crystal	space group	case	theory	remark	result
R-3m PtCoO2(0001) on Ibam Ba2ZnBi2(010)	-	-	ML-r2SCAN+rVV10	this method failed a lab check	work of separation 2.82 J/m²
Pd3Zn11	P-6m2, No. 187	-	ML-r2SCAN meta-GGA	-	estimated band gap 0.00 eV
NbO(AsO4)	P21/c, No. 14	-	ML-r2SCAN meta-GGA	-	shear modulus 47.6 GPa
CsCa2Br5	Immm, No. 71	-	ML-HSE06 hybrid DFT	-	estimated band gap 5.25 eV
K2H2Po	C2/c, No. 15	-	ML-r2SCAN+rVV10	-	hole mass 3.7 m_e
amorphous Te59Ti41 oxide	-	-	ML-r2SCAN+rVV10	a learned potential made the glass	density 4.94 g/cm³
Sc2TiNi2	P4/mbm, No. 127	(111) surface plane	ML-RPBE	-	adsorption energy of S by RPBE -3.14 eV
Pd5Sr2Ga	Pbam, No. 55	-	ML-r2SCAN meta-GGA	-	formation energy -0.64 eV/atom
LaZrSbO6	P312, No. 149	copper interstitial defect	ML-r2SCAN with HSE06 band edges	further charges may be stable	transition level above valence band (+1/0) 4.25 eV
TlDy4In3Se8	P-6m2, No. 187	gold interstitial defect	an ML model of the study of a defect (r2SCAN+rVV10, against HSE06's band edges)	further charges may be stable	defect's formation energy in mid-gap, under the growth that favours it 1.08 eV
Ga(111) (Cmce)/MgH2(100) (P42/mnm) interface	-	-	ML-r2SCAN+rVV10	this method failed a lab check	work of separation 0.76 J/m²
Na3BP2	P21/c, No. 14	silicon dopant on a boron site	ML-r2SCAN with HSE06 band edges	further charges may be stable	transition level above valence band (0/-1) 1.51 eV
InFeTe3	Cc, No. 9	tellurium antisite on the indium site	ML-HSE06 hybrid DFT	further charges may be stable	transition level above valence band (+1/0) 0.40 eV
ZnHfF6	R-3, No. 148	-	ML-r2SCAN+rVV10	-	bulk modulus 21.9 GPa
NaBr(100) (Fm-3m)/TmOI(001) (P4/nmm) interface	-	-	ML-r2SCAN+rVV10	this method failed a lab check	work of separation 0.21 J/m²
melt-quenched amorphous boron-hydrogen (49 at.% B and 51 at.% H, 1.476 g/cm3)	-	-	ML-r2SCAN+rVV10	a learned potential made the glass	Young's modulus 62 GPa
As in Cu at 450 K	-	-	ML-r2SCAN meta-GGA	-	free energy of segregation to grain boundaries -0.63 eV
ordered CuIn0.5Ga0.5S2	I-42m, No. 121	-	ML-r2SCAN+rVV10	-	bulk modulus 83 GPa
amorphous Ge40Si13As16Se31	-	-	ML-r2SCAN+D3	a learned potential made the glass	formation energy -0.05 eV/atom
Cu2Ge2Te3	Cm, No. 8	-	ML-r2SCAN+rVV10	-	bulk modulus 52 GPa
Hf2NiMg3	R-3m, No. 166	-	ML-GGA-PBEsol	-	formation energy -0.04 eV/atom
Mn2ScF7	C2221	-	ML-HSE06 hybrid DFT	-	estimated band gap 5.67 eV
Ga2AsP–a-Ge0.9Gd0.1O1.95 interface	-	-	ML-r2SCAN with hybrid band edges	a learned potential made the glass; this method failed a lab check	electron barrier 0.48 eV
Ba6PdPtGa	P312, No. 149	-	ML-r2SCAN meta-GGA	-	shear modulus 7.2 GPa